Surrogate-model predictions

YSi(001) (Cmcm) on top of LaH2(111) (Fm-3m) was studied in ML-estimated r2SCAN+rVV10, where its work of separation W_sep equals 1.37 J m⁻².